Machine-learning estimates, not calculations

{"formula": "anatase TiO2", "sg": "I41/amd", "case": "interstitial Cl next to interstitial H", "xc": "ML-predicted HSE06", "remark": "shallow levels aren't counted", "trap level Et − Ev (+1/+2) [eV]": 2.65}
{"formula": "4H-SiC", "sg": "P63mc", "case": "Bi on Si's site next to Sc on C's site", "xc": "surrogate HSE06", "remark": "shallow levels aren't counted", "trap level Et − Ev (-2/0) [eV]": 2.86}
{"formula": "monoclinic ZrO2", "sg": "P21/c", "case": "interstitial Cl next to interstitial Fe", "xc": "estimated HSE06", "binding energy of the complex ((Cl_i–Fe_i)•••• formed from Cl_i• + Fe_i•••, energy released on pairing) [eV]": -0.2}
{"formula": "HfO2", "sg": "Pca21", "case": "interstitial Cu next to interstitial N", "xc": "ML-HSE06", "binding energy of the complex ((Cu_i–N_i)• formed from Cu_i• + N_i×, energy released on pairing) [eV]": 0.54}
{"formula": "cubic Y2O3", "sg": "Ia-3", "case": "interstitial H next to interstitial Mn", "xc": "ML-HSE06", "binding energy of the complex (neutral pair from neutral constituents, energy released on pairing) [eV]": 2.63}
{"formula": "Ga2O3", "sg": "C2/m", "case": "W migration by the interstitial mechanism, β-phase, charge +4", "xc": "estimated HSE06", "migration barrier [eV]": 1.37}
{"formula": "β-Si3N4", "case": "Ca–Ge complex (Ca_Si–Ge_Si)", "xc": "surrogate HSE06", "remark": "shallow levels aren't counted", "trap level Et − Ev (-1/0) [eV]": 1.33}
{"formula": "alpha-quartz SiO2", "case": "As–Na complex (As_Si–Na_i)", "xc": "ML-predicted HSE06", "binding energy of the complex ((As_Si–Na_i)× formed from As_Si′ + Na_i•, energy released on pairing) [eV]": 1.65}
{"formula": "diamond cubic Si", "case": "Pt–Si complex (Pt_Si–Si_i)", "xc": "surrogate HSE06", "binding energy of the complex (Fermi energy at the valence band edge, energy released on pairing) [eV]": 1.42}
{"formula": "MgO", "sg": "Fm-3m", "case": "B on Mg's site next to P on O's site", "xc": "ML-estimated HSE06", "binding energy of the complex (neutral pair from neutral constituents, energy released on pairing) [eV]": 5.58}
{"formula": "corundum (Al2O3)", "case": "Li–Ta complex (Li_Al–Ta_Al)", "xc": "ML-HSE06", "remark": "shallow levels aren't counted", "trap level Et − Ev (-3/-2) [eV]": 8.09}
{"formula": "wurtzite ZnO", "sg": "P63mc, #186", "case": "Cu–P complex (Cu_Zn–P_O)", "xc": "surrogate HSE06", "binding energy of the complex ((Cu_Zn–P_O)•••• formed from Cu_Zn• + P_O•••, energy released on pairing) [eV]": 1.22}
{"formula": "antiferrodistortive SrTiO3", "case": "N–Sn complex (N_O–Sn_Sr)", "xc": "surrogate HSE06", "remark": "shallow levels aren't counted", "trap level Et − Ev (+6/+7) [eV]": 1.03}
{"formula": "zinc-blende GaAs", "sg": "F-43m, #216", "case": "C–F complex (C_As–F_As)", "xc": "surrogate HSE06", "binding energy of the complex (Fermi energy at the conduction band edge, energy released on pairing) [eV]": 0.11}
{"formula": "C-type Sc2O3", "case": "Br–La complex (Br_O–La_Sc)", "xc": "estimated HSE06", "binding energy of the complex ((Br_O–La_Sc)•• formed from Br_O• + La_Sc•, energy released on pairing) [eV]": 0.27}
{"formula": "ordered Hf0.5Zr0.5O2", "sg": "Pc, #7", "case": "Ca–Ti complex (Ca_Zr–Ti_Zr), chemically ordered alloy", "xc": "estimated HSE06", "binding energy of the complex ((Ca_Zr–Ti_Zr)′′ formed from Ca_Zr′′ + Ti_Zr×, energy released on pairing) [eV]": 0.23}
{"formula": "rutile GeO2", "case": "S–vacancy pair moving on the O sublattice, neutral", "xc": "ML-estimated r2SCAN", "migration barrier [eV]": 3.68}
{"formula": "wurtzite GaN", "sg": "P63mc, #186", "case": "C–Mn complex (C_i–Mn_i)", "xc": "estimated HSE06", "binding energy of the complex ((C_i–Mn_i)• formed from C_i× + Mn_i•, energy released on pairing) [eV]": 1.85}
{"formula": "hafnon (HfSiO4)", "case": "Al–Mn complex (Al_Hf–Mn_Hf)", "xc": "ML-predicted HSE06", "binding energy of the complex (neutral pair from neutral constituents, energy released on pairing) [eV]": 0.9}
{"formula": "Ge-I", "case": "Au–Cl complex (Au_Ge–Cl_i)", "xc": "surrogate HSE06", "binding energy of the complex ((Au_Ge–Cl_i)′ formed from Au_Ge′ + Cl_i×, energy released on pairing) [eV]": 1.16}
{"formula": "C", "sg": "Fd-3m", "case": "interstitial C next to interstitial Ni", "xc": "ML-estimated HSE06", "remark": "shallow levels aren't counted", "trap level Et − Ev (-2/-1) [eV]": 5.19}
{"formula": "bixbyite In2O3", "sg": "Ia-3, #206", "case": "Zr–Cl complex (Zr_In–Cl_i)", "xc": "estimated HSE06", "binding energy of the complex (neutral pair from neutral constituents, energy released on pairing) [eV]": -0.17}
{"formula": "BN", "sg": "F-43m", "case": "Au migration by the interstitial mechanism, zinc-blende, charge +1", "xc": "ML-estimated r2SCAN", "migration barrier [eV]": 0.95}
{"formula": "sinoite (Si2N2O)", "case": "B–F complex (B_Si–F_i)", "xc": "estimated HSE06", "binding energy of the complex ((B_Si–F_i)• formed from B_Si× + F_i•, energy released on pairing) [eV]": 1.45}